formula & theory & remark & contact angle θ [°] \\
\hline
Pt3Sn(111) on VN(110) (rock salt structure) & ML-r²SCAN+rVV10 & this method failed a lab check & 44 \\
TiN(001)/zircon-type YVO$_{4}$(110) & ML-r²SCAN+rVV10 & this method failed a lab check & 116 \\
Mo(110)/rock salt-type NaCl(110) & ML-r²SCAN+rVV10 & this method failed a lab check & 143 \\
Cu3Au(111) on YOF(0001) (rhombohedral oxyfluoride structure) & ML-r²SCAN+rVV10 & this method failed a lab check & 137 \\
In(101)/Si$_{3}$N$_{4}$(0001) (α-silicon nitride type) & ML-r²SCAN+rVV10 & this method failed a lab check & 31 \\
Ni(111)/matlockite-type BiOCl(001) & ML-r²SCAN+rVV10 & this method failed a lab check & 141 \\
Cr(110) on MoN(0001) (δ-MoN structure) & ML-r²SCAN+rVV10 & this method failed a lab check & 63 \\
Cd(0001) on MoB(112) (α-MoB structure) & ML-r²SCAN+rVV10 & this method failed a lab check & 0 \\
Sr(111)/calcium hexaboride-type LaB$_{6}$(111) & ML-r²SCAN+rVV10 & this method failed a lab check & 0 \\
In(101) on LaB6(111) (calcium hexaboride structure) & ML-r²SCAN+rVV10 & this method failed a lab check & 32 \\
Cu(111) on Ru-ended RuSi(111) (caesium chloride structure) & ML-r²SCAN+rVV10 & this method failed a lab check & 45 \\
Cu(111)/Sr-ended orthorhombic perovskite-type SrZrO$_{3}$(101) & ML-r²SCAN+rVV10 & this method failed a lab check & 118 \\
Y(0001) on TiO2(110) (rutile structure) & ML-r²SCAN+rVV10 & this method failed a lab check & 3 \\
Ag(111)/calcium hexaboride-type LaB$_{6}$(111) & ML-r²SCAN+rVV10 & this method failed a lab check & 85 \\
Rh(001)/anti-anatase-type Mo$_{2}$N(101) & ML-r²SCAN+rVV10 & this method failed a lab check & 67 \\
Li(110)/Ga$_{2}$O$_{3}$(100) (β-gallia type) & ML-r²SCAN+rVV10 & this method failed a lab check & 7 \\
Pt$_{3}$Sn(111)/Co-ended FeSi-type CoSi(111) & ML-r²SCAN+rVV10 & this method failed a lab check & 25 \\
AgMg(110) on TaC(001) (rock salt structure) & ML-r²SCAN+rVV10 & this method failed a lab check & 57 \\
CuPd(110)/Al-ended 211 MAX-type Ti$_{2}$AlN(0001) & ML-r²SCAN+rVV10 & this method failed a lab check & 16 \\
CuPd(110)/V-ended aluminium diboride-type VB$_{2}$(0001) & ML-r²SCAN+rVV10 & this method failed a lab check & 0 \\
Cu(001)/rock salt-type NaF(001) & ML-r²SCAN+rVV10 & this method failed a lab check & 145 \\
Sb(0001)/MnP-type PdSi(011) & ML-r²SCAN+rVV10 & this method failed a lab check & 0 \\
W(110)/orthorhombic perovskite-type LaInO$_{3}$(001) & ML-r²SCAN+rVV10 & this method failed a lab check & 106 \\
Ir(001) on Zr-ended Zr2SnC(0001) (211 MAX structure) & ML-r²SCAN+rVV10 & this method failed a lab check & 38 \\
In(101)/GeO$_{2}$(0001) (quartz type) & ML-r²SCAN+rVV10 & this method failed a lab check & 112 \\
Ni(001) on MoC(10−11) (tungsten carbide structure) & ML-r²SCAN+rVV10 & this method failed a lab check & 60 \\
Ba(110)/rhombohedral oxyfluoride-type YOF(0001) & ML-r²SCAN+rVV10 & this method failed a lab check & 86 \\
Pb(111)/orthorhombic perovskite-type YAlO$_{3}$(010) & ML-r²SCAN+rVV10 & this method failed a lab check & 2 \\
Cd(0001)/fluorite-type ThO$_{2}$(111) & ML-r²SCAN+rVV10 & this method failed a lab check & 76 \\
CuZn(110)/FeB-type TiB(210) & ML-r²SCAN+rVV10 & this method failed a lab check & 1 \\
Ru(0001)/Ta-ended ε-Fe2N-type Ta$_{2}$N(10$\bar{1}$1) & ML-r²SCAN+rVV10 & this method failed a lab check & 50 \\
Al(001)/X1 oxyorthosilicate-type La$_{2}$SiO$_{5}$(100) & ML-r²SCAN+rVV10 & this method failed a lab check & 96 \\